Values estimated by a neural network for real and hypothetical materials (not calculations)

NaF(100)/LaYO3(100) interface, coincidence cell 2 by ML-r²SCAN+rVV10 (remark: this method failed a lab check) -> work of separation 0.58 J/m²